Estimates from a network trained on simulations (not calculations)

interface of CdTe₀.₇₅S₀.₂₅ with Cd₀.₈₇₅Mg₀.₁₂₅Se₀.₃₇₅Te₀.₆₂₅ (substrate: Zn₀.₄₃₇₅Mg₀.₅₆₂₅Te(110)) / ML-HSE06 with spin–orbit coupling (remark: this method failed a lab check) / electron barrier from the first layer into the second: 0.08 eV
interface of Al₀.₇₅Ga₀.₂₅As₀.₄₃₇₅P₀.₅₆₂₅ with AlSb (substrate: AlP₀.₆₂₅Sb₀.₃₇₅(001)) / ML-HSE06 with spin–orbit coupling (remark: this method failed a lab check) / electron barrier from the first layer into the second: 0.16 eV
interface of InP₀.₆₂₅As₀.₃₇₅ with Ga₀.₂₅Al₀.₇₅Sb (substrate: InP(110)) / ML-HSE06 with spin–orbit coupling (remark: this method failed a lab check) / electron barrier from the first layer into the second: 0.59 eV
In0.4375Al0.5625As0.5625Sb0.4375/In0.875Al0.0625Ga0.0625As on GaSb(001) / ML-HSE06 with spin–orbit coupling (remark: this method failed a lab check) / electron barrier from the first layer into the second: -0.83 eV
interface of Cd₀.₁₈₇₅Zn₀.₈₁₂₅Se with Al₀.₈₁₂₅Ga₀.₁₈₇₅As₀.₈₇₅Sb₀.₁₂₅ (substrate: GaAs(001)) / ML-HSE06 with spin–orbit coupling (remark: this method failed a lab check) / electron barrier from the first layer into the second: 0.36 eV
InAs0.3125P0.6875/In0.625Al0.375As on In0.625Al0.375As(001) / ML-HSE06 with spin–orbit coupling (remark: this method failed a lab check) / electron barrier from the first layer into the second: 0.19 eV
interface of Al₀.₂₅In₀.₇₅As with In₀.₁₈₇₅Al₀.₈₁₂₅As₀.₃₇₅Sb₀.₆₂₅ (substrate: In₀.₁₈₇₅Ga₀.₈₁₂₅Sb(001)) / ML-HSE06 with spin–orbit coupling (remark: this method failed a lab check) / electron barrier from the first layer into the second: 0.95 eV
interface of MgS₀.₆₂₅Se₀.₁₂₅Te₀.₂₅ with InP (substrate: InP(001)) / ML-HSE06 with spin–orbit coupling (remark: this method failed a lab check) / electron barrier from the first layer into the second: -0.90 eV
interface of Ga₀.₇₅In₀.₂₅As with Ga₀.₆₂₅Al₀.₃₇₅As (substrate: GaAs₀.₆₈₇₅Sb₀.₃₁₂₅(001)) / ML-HSE06 with spin–orbit coupling (remark: this method failed a lab check) / electron barrier from the first layer into the second: 0.52 eV
interface of GaSb₀.₆₈₇₅As₀.₃₁₂₅ with Ga₀.₁₈₇₅In₀.₈₁₂₅As (substrate: GaSb(001)) / ML-HSE06 with spin–orbit coupling (remark: this method failed a lab check) / electron barrier from the first layer into the second: -0.52 eV
interface of GaSb with Al₀.₈₁₂₅Ga₀.₁₈₇₅As₀.₀₆₂₅Sb₀.₉₃₇₅ (substrate: GaSb(001)) / ML-HSE06 with spin–orbit coupling (remark: this method failed a lab check) / electron barrier from the first layer into the second: 0.44 eV
interface of GaSb with Al₀.₆₈₇₅In₀.₃₁₂₅As (substrate: GaSb(001)) / ML-HSE06 with spin–orbit coupling (remark: this method failed a lab check) / electron barrier from the first layer into the second: -0.09 eV
interface of ZnSe with GaP₀.₁₈₇₅As₀.₈₁₂₅ (substrate: GaAs(001)) / ML-HSE06 with spin–orbit coupling (remark: this method failed a lab check) / electron barrier from the first layer into the second: -0.01 eV
interface of Ge₀.₅Si₀.₅ with Ge₀.₂₁₈₇₅Si₀.₇₈₁₂₅ (substrate: GaP(001)) / ML-HSE06 with spin–orbit coupling (remark: this method failed a lab check) / electron barrier from the first layer into the second: -0.15 eV
Zn0.4375Cd0.5625Se/In0.875Ga0.125As0.5625P0.4375 on InP(110) / ML-HSE06 with spin–orbit coupling (remark: this method failed a lab check) / electron barrier from the first layer into the second: -0.12 eV
interface of In₀.₀₆₂₅Ga₀.₉₃₇₅P₀.₁₂₅Sb₀.₈₇₅ with Cd₀.₅Mg₀.₅S₀.₉₃₇₅Te₀.₀₆₂₅ (substrate: GaSb(110)) / ML-HSE06 with spin–orbit coupling (remark: this method failed a lab check) / electron barrier from the first layer into the second: -0.18 eV